Estimated by a model fitted to DFT

compound; symmetry; case; method; result
wurtzite GaN; -; nearest-neighbour pair of interstitial Co and C on the Ga sublattice; surrogate HSE06; binding energy for all-neutral constituents 1.58 eV
zinc-blende AlAs; -; empty As lattice site next to a vacancy left by a missing As atom; ML-estimated HSE06; Fermi-level-dependent binding energy at the valence band's top -0.99 eV
argutite (GeO2); -; single Cl atom replacing O as a nearest neighbour of the F_i defect; ML-predicted HSE06; energy gain upon Cl_O(+1) + F_i(-1) → Cl_O–F_i(0) 0.8 eV
CuAu-I ordered InGaAs2; P-4m2; Si substituting for In in the first coordination shell of Li substituting for In, an ordered alloy; surrogate HSE06; binding energy at E_F = the conduction band's bottom 0.56 eV
fluorite CeO2; -; Sn substituting for Ce and the Sn_Ce substitutional defect side by side; ML-predicted HSE06; binding energy (positive if they attract) (Sn_Ce(-1) + Sn_Ce(0) → Sn_Ce–Sn_Ce(-1)) 0.15 eV
monoclinic HfO2; -; Ta_Hf-Na_i complex; estimated HSE06; pair binding energy at total charge +2 -0.11 eV
zinc-blende ZnTe; -; complex of a single Te vacancy and K occupying one Zn site at nearest-neighbour separation; ML-predicted HSE06; binding energy, neutral complex from neutral partners 1.79 eV
cuprite (Cu2O); -; complex of titanium substituting for copper and a nickel interstitial; ML-estimated HSE06; complex binding energy, Ti_Cu(-1) + Ni_i(0) → Ti_Cu–Ni_i(-1) 0.41 eV
monoclinic ZrO2; P21/c; interstitial Na next to an O interstitial; ML-estimated HSE06; binding energy of the +1 complex 0.22 eV
beta-Si3N4; #176; pair made of the vanadium interstitial and substitutional P on the Si site; ML-hybrid DFT (HSE06); pairing energy (neutral pair from neutral constituents, energy cost of separating the pair) 3.15 eV
cubic In2O3; -; Br substituting for O paired with Na in place of one In atom; surrogate HSE06; charge-neutral pair binding energy 3.45 eV
4H-SiC; -; substitutional Pd on the C site immediately neighbouring Al occupying one Si site; estimated HSE06; association energy for Al_Si(0) + Pd_C(+3) → Al_Si–Pd_C(+3) 1.91 eV
crystalline InGaZnO4, with Ga and Zn ordered in rows; -; first-neighbour pair formed by Cd substituting for Zn and the V_Zn defect; ML-estimated HSE06; energy gain upon Cd_Zn(+1) + v_Zn(+1) → Cd_Zn–v_Zn(+2) 0.38 eV
rutile SnO2; -; nearest-neighbour configuration of the Nb_Sn substitutional defect and Na on the Sn sublattice; surrogate HSE06; energy gain upon Na_Sn(+1) + Nb_Sn(+1) → Na_Sn–Nb_Sn(+2) 0.36 eV
diamond cubic Si; Fd-3m; substitutional vanadium atom next to a substitutional C atom; estimated DFT-HSE06; E_bind (neutral defects, > 0 is attractive) 0.47 eV
zinc-blende GaAs; -; complex of substitutional C on the Ga sublattice and a K_i interstitial; estimated HSE06; binding energy (positive if they attract) (C_Ga(+1) + K_i(+1) → C_Ga–K_i(+2)) -0.14 eV
zircon-type ZrSiO4; -; nearest-neighbor pair of a Sr atom occupying a Si site and a Be_Si substitution; ML-estimated HSE06; energy lowering upon pairing, Be_Si(-2) + Sr_Si(-1) → Be_Si–Sr_Si(-3) 0.3 eV
2H-MoS2; P63/mmc; nearest-neighbor pair of an extra, interstitial Fe atom and Na on the Mo site; ML-HSE06; binding energy associated with Na_Mo(-1) + Fe_i(+1) → Na_Mo–Fe_i(0) 1.98 eV
orthorhombic Si2N2O; -; C_N substitutional defect in the first coordination shell of I occupying one O site; ML-estimated HSE06; binding energy of the +2 complex 0.79 eV
rock-salt MgO; -; first-neighbour pair formed by the Mg monovacancy and Cl on the O sublattice; ML-predicted HSE06; binding energy for all-neutral constituents 7.64 eV
α-Al2O3; R-3c; first-neighbour pair formed by the Cu interstitial and an extra Cl atom between lattice sites; estimated HSE06; binding energy with pair and constituents neutral 4.22 eV
zinc-blende SiGe; -; As substituting for Ge adjacent to interstitial N, an ordered alloy; surrogate HSE06; binding energy (positive if they attract) (As_Ge(+1) + N_i(0) → As_Ge–N_i(+1)) 0.19 eV
germanium; -; one Zn atom in place of a host Ge atom directly beside interstitial O; estimated HSE06; binding energy at E_F = mid-gap 0.03 eV
3C-GaP; -; substitutional Mg on the Ga site next to Se substituting for P; ML-HSE06; binding energy in the neutral charge state 2.91 eV
hexagonal La2O3; P-3m1; Ti on La's site next to Y on La's site; ML-HSE06; binding energy of the complex formed via Ti_La(0) + Y_La(0) → Ti_La–Y_La(0) 0.1 eV
hafnon, HfSiO4; -; Re_Si-Be_i pair; ML-HSE06; reaction energy gain for Re_Si(-2) + Be_i(0) → Re_Si–Be_i(-2) 1.94 eV
zinc-blende ZnSe; -; Al on Zn's site next to Y on Zn's site; ML-estimated HSE06; complex binding energy, Al_Zn(+1) + Y_Zn(+1) → Al_Zn–Y_Zn(+2) -0.27 eV
wurtzite ZnO; -; Sn-on-Zn substitution next to substitutional C on the Zn site; surrogate HSE06; binding energy (attraction positive) for C_Zn(+2) + Sn_Zn(+2) → C_Zn–Sn_Zn(+4) -1.14 eV
rhombohedral LaAlO3; R-3c; single P atom replacing O paired with the In_La substitutional defect at nearest-neighbour distance; ML-HSE06; stabilization energy of the pair in In_La(0) + P_O(+1) → In_La–P_O(+1) 0.78 eV
α-quartz SiO2; -; tin on the silicon site paired with a K_i interstitial; ML-estimated HSE06; binding energy (positive if they attract) (Fermi level at the valence band's top) 0.22 eV
zinc-blende ZnS; F-43m; Zn vacancy paired with interstitial Ni; surrogate HSE06; binding energy of the complex formed via v_Zn(0) + Ni_i(+2) → v_Zn–Ni_i(+2) 1.27 eV
β-Ga2O3; -; B_Ga-Hf_Ga pair; surrogate HSE06; complex binding energy for total charge +2 -0.12 eV